These calculated values have been blurred a little, so none is exact.

For the conduction band offset of ZnS₀.₁₂₅Te₀.₈₇₅ with respect to ZnTe of the ZnTe/ZnSTe (87.5% Te) interface, pseudomorphic on ZnTe(001), approximate HSE06 + SOC yields about -0.1 eV.
The approximate HSE06 hybrid DFT data give the Eb (neutral pair from neutral constituents, > 0 is attractive) for Liᵢ-Sn_Si in diamond cubic Si (No. 227) as about -0.02 eV.
For Mg_B-C_N in BN (No. 216), we find the approximate HSE06 hybrid DFT Eb (C_N¹⁻ + Mg_B¹⁻ ⇌ (C_N-Mg_B)²⁻, > 0 is attractive) to be -2.13 eV.
The approximate HSE06 hybrid DFT prediction for the transition level (2−/0) above Ev of Hᵢ-Be_Ga in zinc-blende GaAs (remark: at or just beyond a band edge in HSE06) is 1.7 eV.
For reference, the approximate r2SCAN meta-GGA relative energy E_rel at the arsenic site in the 1st atomic plane of In₀.₂₅Ga₀.₇₅As (main interface site taken as zero) for phosphorus occupying the arsenic site at the boundary between the In₀.₂₅Ga₀.₇₅As layer and the underlying GaAs(001) (areal density 1.56 × 10¹⁴ cm⁻²) is -0.02 eV.
With exchange and correlation described by approximate HSE06 hybrid DFT, the Eb (Al_Ga⁰ + As_N¹⁺ ⇌ (Al_Ga-As_N)¹⁺, > 0 is attractive) for As_N-Al_Ga in wurtzite GaN (No. 186) is about -0.06 eV.
The approximate r2SCAN+rVV10 data give the rigid work of separation for the TiN (110)–monolayer MoS₂ interface as about 1.20 J m-2.
Turning to Ag migration by the vacancy mechanism in Ti (P63/mmc, hcp, on Ti's site, paired with a vacancy of Ti), the approximate r2SCAN meta-GGA upper limit on E_mig for 3D diffusion amounts to 0.5 eV.
The energy on the substitutional site in the interior of Ge relative to the main interface site that approximate HSE06 hybrid DFT assigns to Pb_Ge or Pb_Si at the Si₀.₅Ge₀.₅/Ge(001) heterointerface (areal density 1.55 × 10¹⁴ cm⁻²) (remark: the alloy is an ordered stand-in) is -0.03 eV.
This section concerns crystalline Ta3ZrC4 on amorphous ZrO2 with 2 O/nm² between them (remark: a learned potential made the glass), whose unrelaxed work of adhesion in approximate r2SCAN meta-GGA is about 3.7 J m-2.
The approximate HSE06 hybrid DFT segregation energy from bulk GaAs for antimony occupying the arsenic site at the boundary between the Al₀.₅Ga₀.₅As layer and the underlying GaAs(001) (areal density 1.56 × 10¹⁴ cm⁻²) is -0.1 eV.
Approximate r2SCAN+rVV10 with HSE06 band edges predicts the Schottky barrier Φn for the Ag (111)–monolayer ZrS₃ interface (remark: this method failed a lab check: a barrier's change between two contacts, against spectra) to be about -0.1 eV.
According to approximate HSE06 hybrid DFT, the Eb (Fermi energy at the conduction band edge, > 0 is attractive) for V_Sn-F_O in α-SnO (No. 129) equals about 0.97 eV.
In the case of Sᵢ diffusion in Si₂N₂O (No. 36, orthorhombic, q = 0), the migration energy along [0 0 1] from approximate r2SCAN meta-GGA is about 0.5 eV.
